Values estimated by a neural network for materials that may not exist.

We ran ML-r²SCAN+rVV10 with HSE06 band edges on Ge replacing S (Ge_S) in hafnium trisulfide [Cmcm, no. 63] (in the growth that favours it most) (remark: further charges may be stable) and found that its formation energy with Fermi level in mid gap is 2.19 eV.
We ran ML-r²SCAN with HSE06 band edges on a native O interstitial (O_i) in SnZnSr2O5 [Cmc21, no. 36] (in the growth that favours it most) (remark: further charges may be stable) and found that its formation energy with Fermi level in mid gap is 2.01 eV.
When interstitial Al in Al2S3 [Imm2] (in the growth that favours it most) is calculated with ML-r²SCAN with HSE06 band edges (remark: further charges may be stable), the formation energy with Fermi level in mid gap is 1.82 eV.
We ran ML-r²SCAN with HSE06 band edges on a native Li interstitial (Li_i) in ULi4O5 [I4/m, no. 87] (in the growth that favours it most) (remark: further charges may be stable) and found that its formation energy with Fermi level in mid gap is 0.06 eV.
We ran an ML model of the study of a defect (r²SCAN, against HSE06's band edges) on Na replacing Sr (Na_Sr) in strontium orthotitanate [I4/mmm, no. 139] (remark: further charges may be stable) and found that its defect's formation energy in mid-gap, under the growth that favours it is 0.54 eV.
When Si replacing O (Si_O) in Nb2Ni4TeO12 [R3m, no. 160] (in the growth that favours it most) is calculated with ML-r²SCAN with HSE06 band edges (remark: further charges may be stable), the formation energy with Fermi level in mid gap is 7.13 eV.
We ran ML-r²SCAN with HSE06 band edges on interstitial O in BaAl2O4 [P21] (in the growth that favours it most) (remark: further charges may be stable) and found that its formation energy with Fermi level in mid gap is 1.98 eV.
We ran ML-r²SCAN+rVV10 with HSE06 band edges on S on O's site in Zn2SO [I-42d] (in the growth that favours it most) (remark: further charges may be stable) and found that its formation energy with Fermi level in mid gap is 0.42 eV.
We ran ML-r²SCAN+rVV10 with HSE06 band edges on Si replacing Al (Si_Al) in Al4InSb5 [Imm2, no. 44] (in the growth that favours it most) (remark: further charges may be stable) and found that its formation energy with Fermi level in mid gap is 0.93 eV.
We ran an ML model of the study of a defect (r²SCAN+rVV10, against HSE06's band edges) on Se on Te's site in MgCdTe2 [I-42d] (remark: further charges may be stable) and found that its defect's formation energy in mid-gap, under the growth that favours it is 0.21 eV.
We ran an ML model of the study of a defect (r²SCAN+rVV10, against HSE06's band edges) on the H interstitial (H_i) in ScYS3 [Fddd, no. 70] (remark: further charges may be stable) and found that its defect's formation energy in mid-gap, under the growth that favours it is 0.94 eV.
When La on Sr's site in SrY2O4 [Pnma] (in the growth that favours it most) is calculated with ML-r²SCAN with HSE06 band edges (remark: further charges may be stable), the formation energy with Fermi level in mid gap is -1.46 eV.
When S replacing F (S_F) in trigonal potassium hexafluorogermanate (in the growth that favours it most) is calculated with ML-r²SCAN with HSE06 band edges (remark: further charges may be stable), the formation energy with Fermi level in mid gap is 2.41 eV.
We ran ML-r²SCAN with HSE06 band edges on Cl replacing O (Cl_O) in WLi4O5 [P-1, no. 2] (in the growth that favours it most) (remark: further charges may be stable) and found that its formation energy with Fermi level in mid gap is 0.71 eV.
We ran an ML model of the study of a defect (r²SCAN+rVV10, against HSE06's band edges) on the Al interstitial (Al_i) in SnCdTe2 [R3m, no. 160] (remark: further charges may be stable) and found that its defect's formation energy in mid-gap, under the growth that favours it is 2.05 eV.
When Ti on Al's site in Al5C3N [P63/mmc] (in the growth that favours it most) is calculated with ML-r²SCAN with HSE06 band edges (remark: further charges may be stable), the formation energy with Fermi level in mid gap is 0.67 eV.
We ran ML-r²SCAN+rVV10 with HSE06 band edges on a vacant Mn site (Va_Mn) in MnHgTe2 [P-4m2, no. 115] (in the growth that favours it most) (remark: further charges may be stable) and found that its formation energy with Fermi level in mid gap is 0.68 eV.
We ran an ML model of the study of a defect (r²SCAN, against HSE06's band edges) on the H interstitial (H_i) in tungsten trioxide [P21/c, no. 14] (remark: further charges may be stable) and found that its defect's formation energy in mid-gap, under the growth that favours it is -1.03 eV.
When Sb replacing Ge (Sb_Ge) in Ga2MgGeN4 [I-42m, no. 121] (in the growth that favours it most) is calculated with ML-r²SCAN with HSE06 band edges (remark: further charges may be stable), the formation energy with Fermi level in mid gap is 1.87 eV.
When interstitial Rb in BeZnSi2P4 [I-4] (in the growth that favours it most) is calculated with ML-r²SCAN with HSE06 band edges (remark: further charges may be stable), the formation energy with Fermi level in mid gap is 5.84 eV.
We ran an ML model of the study of a defect (r²SCAN, against HSE06's band edges) on the H interstitial (H_i) in columbite-type zinc metavanadate (remark: further charges may be stable) and found that its defect's formation energy in mid-gap, under the growth that favours it is -0.39 eV.
When interstitial O in CdVO3Cl [Pnma] (in the growth that favours it most) is calculated with ML-r²SCAN with HSE06 band edges (remark: further charges may be stable), the formation energy with Fermi level in mid gap is 2.35 eV.
We ran an ML model of the study of a defect (r²SCAN, against HSE06's band edges) on Li replacing Mg (Li_Mg) in MgScO4B [Pmc21, no. 26] (remark: further charges may be stable) and found that its defect's formation energy in mid-gap, under the growth that favours it is -0.11 eV.
We ran ML-r²SCAN with HSE06 band edges on Sr replacing Ca (Sr_Ca) in Sc2CaS4 [Pnma, no. 62] (in the growth that favours it most) (remark: further charges may be stable) and found that its formation energy with Fermi level in mid gap is 0.04 eV.
We ran an ML model of the study of a defect (r²SCAN, against HSE06's band edges) on antisite In on the Sc sublattice (In_Sc) in In2Sc3N5 [C2/m, no. 12] (remark: further charges may be stable) and found that its defect's formation energy in mid-gap, under the growth that favours it is 0.45 eV.
We ran ML-r²SCAN with HSE06 band edges on C on O's site in BaWO4 [P21/c] (in the growth that favours it most) (remark: further charges may be stable) and found that its formation energy with Fermi level in mid gap is 3.32 eV.
We ran an ML model of the study of a defect (r²SCAN+rVV10, against HSE06's band edges) on the B interstitial (B_i) in Zn2MgTe3 [Cc, no. 9] (remark: further charges may be stable) and found that its defect's formation energy in mid-gap, under the growth that favours it is 4.21 eV.
We ran ML-r²SCAN with HSE06 band edges on antisite Mg on the Ga sublattice (Mg_Ga) in Ga2MgSiN4 [I-42m, no. 121] (in the growth that favours it most) (remark: further charges may be stable) and found that its formation energy with Fermi level in mid gap is 0.66 eV.
When Sb replacing Sn (Sb_Sn) in dolomite-type CaSnB2O6 (in the growth that favours it most) is calculated with ML-r²SCAN with HSE06 band edges (remark: further charges may be stable), the formation energy with Fermi level in mid gap is -0.17 eV.
We ran ML-r²SCAN+rVV10 with HSE06 band edges on H on O's site in O [R-3] (in the growth that favours it most) (remark: further charges may be stable) and found that its formation energy with Fermi level in mid gap is 1.49 eV.
When Te on Be's site in Be2ZnCdTe4 [Im-3m] (in the growth that favours it most) is calculated with ML-r²SCAN+rVV10 with HSE06 band edges (remark: further charges may be stable), the formation energy with Fermi level in mid gap is 1.69 eV.
When Cr replacing Y (Cr_Y) in yttrium metaborate [Ibam, no. 72] (in the growth that favours it most) is calculated with ML-r²SCAN with HSE06 band edges (remark: further charges may be stable), the formation energy with Fermi level in mid gap is 1.99 eV.